Surrogate-model predictions

According to ML-estimated r2SCAN, diffusion of interstitial cadmium in 3C-carborundum in F-43m, no. 216 (q=0) has a migration barrier of 1.67 eV.
At the ML-HSE06 level, Cd on Ga's site next to interstitial N in wurtzite GaN in P63mc shows a binding energy (positive if they attract) (Fermi level at mid-gap) of 0.84 eV.
According to estimated HSE06, Si_O-N_i in baddeleyite-type hafnium(IV) oxide has a binding energy (positive if they attract) (between neutral defects) of 3.45 eV.